Output of a DFT surrogate for possibly hypothetical materials:

ML-r2SCAN+rVV10 run on amorphous Ta76Co24 oxide (remark: a learned potential made the glass) finished: per-atom formation energy = -2.9 eV/atom
ML-r2SCAN run on HfTi2Nb3 (space group P-1) finished: compression modulus = 133 GPa
ML-r2SCAN run on cadmium telluride (001) covered by titanium diboride finished: γ_int = 2.2 J m-2
ML-r2SCAN+U run on NdFe2O5 (space group Pbam) finished: formation energy per atom = -2.3 eV/atom
ML-r2SCAN+rVV10 run on Ge14P17Se69 glass (remark: a learned potential made the glass) finished: elastic modulus (E) = 14 GPa
ML-r2SCAN+rVV10 run on Cs3P7 (space group P4_1) finished: average lattice thermal conductivity κL at 300 K without isotope scattering (Boltzmann transport equation, r2SCAN) = 0.29 W/(m K)
ML-r2SCAN+D3 run on Ge16S12Se72 glass (remark: a learned potential made the glass) finished: ΔE_form = -0.1 eV/atom
ML-r2SCAN+rVV10 run on MgTe2O5(110) (Pbcn) deposited on zirconia(001) (P4_2/nmc) (remark: this method failed a lab check) finished: ideal work of separation = 1.1 J m-2